Machine-learning estimates, not calculations

Ti3B4(001)/AlB2-type YSi2(10-10); ML-predicted r2SCAN+rVV10; W_sep 3.04 J m⁻²
TaRu(110)/AgInO2(01-12); ML-predicted r2SCAN+rVV10 (remark: this method failed a lab check: work of separation); W_sep 3.25 J m⁻²
Sr3V2O8(0001)/AlN(11-20); ML-predicted r2SCAN+rVV10; W_sep 1.25 J m⁻²
I4/m Zr5Te4(110) on P4/mmm FePt(100); ML-predicted r2SCAN+rVV10; W_sep 2.31 J m⁻²
tetragonal ZrO2(100)/ZnGeN2(010); ML-predicted r2SCAN+rVV10; W_sep 1.64 J m⁻²
P-3m1 Sc2C(0001) on P42/mnm MgH2(110); ML-predicted r2SCAN+rVV10 (remark: this method failed a lab check: work of separation); W_sep 1.69 J m⁻²
P6222 NbGe2(10-10) on P42/mnm MoO2(100); ML-predicted r2SCAN+rVV10; W_sep 1.66 J m⁻²
Fd-3m LuRh2(111) on P63/mmc Ti2AlN(0001); ML-predicted r2SCAN+rVV10; W_sep 5.6 J m⁻²
Fm-3m NaCl(100) on Pm-3m TlBr(100); ML-predicted r2SCAN+rVV10; W_sep 0.17 J m⁻²
YSe(100)/PaIr3(111); ML-predicted r2SCAN+rVV10; W_sep 2.53 J m⁻²
ferroelectric orthorhombic HfO2(100)/Bi12SiO20(100); ML-predicted r2SCAN+rVV10; W_sep 1.66 J m⁻²
HfIr3(111)/ZrMo2(111); ML-predicted r2SCAN+rVV10; W_sep 5.88 J m⁻²
I4/mmm ZrAl3(001) on Fm-3m Ba2MgWO6(100); ML-predicted r2SCAN+rVV10 (remark: this method failed a lab check: work of separation); W_sep 2.33 J m⁻²
Rh(111) on a Li3PO4(010) substrate; ML-predicted r2SCAN+rVV10 (remark: this method failed a lab check: a work of adhesion's change between two substrates); W_sep 0.8 J m⁻²
Pbcn W2C(101) on R3m ZrCl2(0001); ML-predicted r2SCAN+rVV10 (remark: this method failed a lab check: work of separation); W_sep 0.48 J m⁻²
Nb3Au(110)/Ti2AlN(0001); ML-predicted r2SCAN+rVV10; W_sep 4.46 J m⁻²
SrMg2N2(0001)/In4Sn3O12(01-1); ML-predicted r2SCAN+rVV10; W_sep 2.1 J m⁻²
hexagonal La(0001)/Al(100); ML-predicted r2SCAN+rVV10; W_sep 2.29 J m⁻²
Ti5Te4(110)/HfC(100); ML-predicted r2SCAN+rVV10; W_sep 0.86 J m⁻²
Mo2N(101)/CaMg2As2(0001); ML-predicted r2SCAN+rVV10 (remark: this method failed a lab check: work of separation); W_sep 2.39 J m⁻²
NdCd(111)/LaZn(110); ML-predicted r2SCAN+rVV10; W_sep 1.86 J m⁻²
VB(010)/MnAs(10-11); ML-predicted r2SCAN+rVV10; W_sep 3.51 J m⁻²
TiAl(001)/rhombohedral CuAlO2(11-20); ML-predicted r2SCAN+rVV10 (remark: this method failed a lab check: work of separation); W_sep 2.53 J m⁻²
TaP(001)/Sr4P2O(110); ML-predicted r2SCAN+rVV10 (remark: this method failed a lab check: work of separation); W_sep 1.46 J m⁻²